Machine-learning estimates for materials that may not exist (not simulated directly)

Compound  Space group  Case  Method  Remark  Result
Ca₇HgMo₈O₃₂  I4̄, #82  -  ML-r2SCAN shifted to the HSE06 gap  -  efficiency of an ideal solar cell 0.5 μm thick by direct absorption 0.1 %
Sr₂In₂S₅  P6₃mc, #186  -  ML-r2SCAN+rVV10 and r2SCAN  -  largest shear d 15.5 pC/N
Sr₂BiTaO₆  P2₁/c, #14  -  ML-r2SCAN meta-GGA  -  mean longitudinal polar phonon 64.7 meV
Mg₆SiO₈  Fm3̄m, #225  -  ML-r2SCAN meta-GGA  -  isochoric specific heat at 298 K 0.874 J/(g K)
ZrTa4W5  P4/mmm  -  ML-r2SCAN meta-GGA  -  bulk over shear modulus 3.57
Nb₂Si₂SnAu₂  P6₃/mmc, #194  -  ML-r2SCAN meta-GGA  -  formation energy with spin-orbit coupling -0.26 eV/atom
I-42d ZnGeP2(110) on P4/nmm Bi2OS2(001)  -  -  ML-r2SCAN+rVV10 with HSE06 band edges  -  conduction offset (film less substrate) 1.43 eV
MnCoGe₄  I4/mcm, #140  -  ML-r2SCAN meta-GGA  -  cohesive energy 3.85 eV/atom
interface between NiAl(110) and α-cristobalite-type SiO₂(001)  -  -  ML-r2SCAN+rVV10  this method failed a lab check  work of adhesion (at most twice the metal's surface energy) 1.68 J/m²
Li₁₅AgAl₁₆O₃₂  P3m1, #156  -  ML-HSE06 hybrid DFT  -  net magnetic moment 0.000 μB per atom
AgNbO2  P63/mmc  -  ML-r2SCANh, of the electrons alone, at long wavelengths  -  refractive index 3.14
Cu2MgZrTe4  P2/m  -  ML-r2SCAN meta-GGA  -  cohesive energy 3.67 eV/atom
Hf₂NbC  P6₃/mmc, #194  neutral Hf monovacancy (VHf), Hf-rich regime  ML-r2SCAN meta-GGA  -  unrelaxed formation energy 4.85 eV
Sr₃Te₂Se  Immm, #71  -  ML-r2SCAN+rVV10  -  vibrational free energy (1000 K) -507 meV/atom
SrPtGeO₆  P312, #149  -  ML-r2SCAN meta-GGA  -  volume 13.5 Å³ per atom
Sr₂Ba₂O₇  Imma, #74  -  ML-r2SCAN+rVV10  -  density 5.27 g/cm³
CuTaN2  R-3m  -  ML-HSE06 hybrid DFT  -  reflectance below the gap 0.283
ScMnNi  Imma, #74  -  ML-r2SCAN meta-GGA  -  interband ε2 (1.5 eV) 26.9
Ni₅B₂  C2/c, #15  -  ML-r2SCAN meta-GGA  -  elastic constant (C11) 365 GPa
CaPtF6  R-3  -  ML-HSE06 hybrid DFT  -  refractive index 1.517
Ni₂HfSn  Fm3̄m, #225  -  ML-r2SCAN meta-GGA  -  Debye temperature of the mean phonon frequency 249 K
KBeSb  P4/nmm  -  ML-r2SCAN+rVV10 and r2SCAN  -  highest polar longitudinal frequency 471 cm-1
Cs₂NaTl₁₃Po₃Cl₁₂  Cc, #9  -  ML-r2SCAN+rVV10  -  cohesive energy 2.90 eV/atom
RbGa₅Se₈  C2/m, #12  -  ML-r2SCAN meta-GGA  -  predicted least direct gap 1.63 eV
Hf₃Ni₁₂Sn  P4/mmm, #123  -  ML-r2SCAN meta-GGA  -  interband ε2 (0.75 eV) 21.3
La₂AsO₂  I4/mmm, #139  -  ML-r2SCAN+rVV10  -  volume 21.3 Å³ per atom
Ti₂Fe₁₂Ni₂₁SnIr₃  R3, #146  -  ML-r2SCAN meta-GGA  -  Debye temperature of the mean phonon frequency 379 K
Zr₂Co₂IrSb₂  P1, #1  -  ML-r2SCAN meta-GGA  -  largest atomic moment 1.11 μB
Ti₄PdS₃  Cmmm, #65  -  ML-r2SCAN meta-GGA  -  interband ε2 (1.25 eV) 31.5
YbV₂CrIn₆F₁₈  Pnnm, #58  -  ML-r2SCAN+U  -  mean phonon frequency 220 cm-1
K₂MgSiO₄  P2₁/c, #14  -  ML-r2SCAN meta-GGA  -  cohesive energy 5.10 eV/atom
SrSi(PO4)2  C2/c  -  ML-HSE06 hybrid DFT  -  refractive index 1.619